Estimated by a model fitted to DFT

- sapphire (Al2O3), complex formed by an interstitial Fe atom and F replacing O: ML-hybrid DFT (HSE06) pair binding energy for F_O^{-} + Fe_i^{0} + 2 e⁻ ⇌ (F_O–Fe_i)^{3-} (energy cost of separating the pair) 1.43 eV